A fitted model's guesses (not calculations):

According to ML-r²SCAN, Mg2TaN3 (magnesium tantalum nitride) (space group Cmc21) has an electron effective mass of 0.99 mₑ.
At the ML-r2SCAN+rVV10 level, ZnAl2Te4 (space group P-42m) shows an electron effective mass of 0.35 mₑ.
According to ML-r²SCAN, Ac1 In1 O8 P2 (space group P-3) has an electron effective mass of 0.55 mₑ.
At the ML-r2SCAN+rVV10 level, C9H17ClO4 (space group P21) shows an electron effective mass of 6.1 mₑ.
At the ML-r2SCAN+rVV10 level, BaGeP2 (space group C2/c) shows an electron effective mass of 0.46 mₑ.
At the ML-r2SCAN+rVV10 level, ordered KIn0.5Ga0.5Br2 (space group P2/m) shows an electron effective mass of 0.52 mₑ.
According to ML-r²SCAN, LiTiO3 (lithium titanium oxide) (space group I-42m) has an electron effective mass of 1.89 mₑ.
According to ML-r2SCAN+rVV10, Fr2TlRbCl6 (space group Fm-3m) has an electron effective mass of 0.66 mₑ.
According to ML-r2SCAN+U, Br2 Co1 Cu3 H6 O6 (space group R-3m) has an electron effective mass of 13.3 mₑ.
At the ML-r2SCAN+rVV10 level, La4 N2 S3 (space group C2/m) shows an electron effective mass of 1.02 mₑ.
At the ML-r2SCAN+rVV10 level, C2S4 (space group Im-3) shows an electron effective mass of 1.61 mₑ.
According to ML-r2SCAN+rVV10, C8H7CdFO6 (space group P-1) has an electron effective mass of 6.2 mₑ.
At the ML-r2SCAN+rVV10 level, ZrSc2UTl6S10 (space group Cc) shows an electron effective mass of 5.9 mₑ.
At the ML-r²SCAN level, Na2MgCeS4 (sodium magnesium cerium sulfide) (space group P2/m) shows an electron effective mass of 34 mₑ.
According to ML-r2SCAN+U, Pb2Zn2CrO9 (lead zinc chromium oxide) (space group P-1) has an electron effective mass of 0.75 mₑ.
According to ML-r²SCAN, YMg2H7 (yttrium magnesium hydride) (space group P41212) has an electron effective mass of 1.20 mₑ.